Formula	Space group	Case	Method	Remark	Result
Ti3Pt5 on diamond(001)	-	-	ML-r²SCAN with HSE06 band edges	this method failed a lab check	electron barrier 4.04 eV
(0001) ScTlS2 surface	R-3m, No. 166	-	ML-r²SCAN+rVV10	-	ionization energy 4.30 eV
Ba2P2S6	P21/c, No. 14	beryllium at an interstitial site, in the growth regime where the defect forms most readily	ML-r²SCAN+rVV10 with HSE06 band edges	further charges may be stable	formation energy with Fermi level in mid gap 2.23 eV
monolayer BiOBr supported on CuZn(110)	-	-	ML-r²SCAN+rVV10	-	unrelaxed work of separation 0.31 J/m²
RuFe2O5	Pnma, No. 62	-	ML-r²SCAN+U	without LO-TO splitting	highest zone-center phonon frequency 745 cm-1
amorphous As81Al10Ti9 oxide	-	-	ML-DFT (r2SCAN)	a learned potential made the glass	predicted gap with tail states 3.22 eV
amorphous Ga12Ge2Te69Si17	-	-	an ML model of a learned potential	-	density 4.80 g/cm³
BeLiAgSiS4	I-4, No. 82	vacant lithium site	ML-r²SCAN with HSE06 band edges	further charges may be stable	transition level above valence band (0/-1) 0.54 eV
SrPd5Te2	Immm	(001) surface	ML-DFT (r2SCAN)	-	work function 3.23 eV
Bi	R-3m, No. 166	dilute limit of Pt doping	ML-r²SCAN+rVV10	-	heat of solution from its element 0.73 eV
Ga2TeSe4	I4/m, No. 87	-	ML-r²SCAN+rVV10	without LO-TO splitting	highest zone-center phonon frequency 285 cm-1
Ge5Te86Se9 glass	-	-	ML-r²SCAN+rVV10	a learned potential made the glass	formation energy 0.11 eV/atom